Estimates only: a machine-learned model predicted what each named method would give, and no value below is a calculation or measurement. Some random noise has been added.

Result for the Au(001)/V-ended VB₂(0001) junction incorporating 0.82 ML of Mg (remark: not checked against measurements), surrogate r2SCAN level, relaxed work of separation: 2.6 J/m^2.
For an interstitial Al atom at the boundary between Si(111) and a film of ScPd₃ (relaxed from COD 1523568) (remark: an idealized interface), the best-site segregation energy at the surrogate r2SCAN level of theory is about -3.59 eV.
Evaluating the segregation energy per atom (most stable interface position minus a position inside the semiconductor) for TiSb on Si(100) with the Cu_i defect at the interface (remark: an idealized interface) with surrogate r2SCAN gives -1.41 eV.
The surrogate r2SCAN+rVV10 value of the work of separation for TiN(001)/C-ended W₂C(110) with 7.5 O atoms per square nanometre between film and substrate (remark: this method has passed no lab check, and failed one on pairs that react) is 1.8 J/m^2.
Next is an interface between Ni₃Sn₄ and Ge(110) containing the Zn interstitial (remark: an idealized interface), where surrogate r2SCAN puts the energy of segregation (dopant at the optimal interface site minus dopant in the semiconductor) at -1.90 eV.
Here the binding energy (positive if they attract) (between neutral defects) for Fe on Si's site next to W on Si's site in zinc-blende SiGe (F-43m, an ordered alloy) is given by surrogate HSE06 as 0.5 eV.
Here the binding energy (positive if they attract) (between neutral defects) for the vacancy-gold pair (V_{Ca}–Au_{Ca}) in CaF2 (calcium fluoride) (Fm-3m) is given by surrogate HSE06 as 2.0 eV.
The table lists the surrogate HSE06 binding energy for neutral defects (positive = bound) for the Be-Ru pair (Be_Si–Ru_Si) in zinc-blende GeSi (#216, atomically ordered alloy) as 0.48 eV.
With surrogate HSE06, the E_bind (neutral defects, isolated defects minus complex) for a Zn–Ta defect pair (Zn_i–Ta_i) in ceria (CeO2) (Fm-3m, #225) is 0.41 eV.
As for Ti-ended Ti₅Si₃(0001) covered first with a sheet density of 8.4e14 C atoms per cm² and then with W(110) (remark: not checked against measurements), the relaxed work of separation (impurity left on the energetically preferred surface) with surrogate r2SCAN comes out at 3.9 J/m^2.
Surrogate HSE06 puts the neutral-interstitial binding energy for Si-I containing the Ag interstitial attached to a complex of one vacancy and one Al on adjoining lattice sites at 3.7 eV.
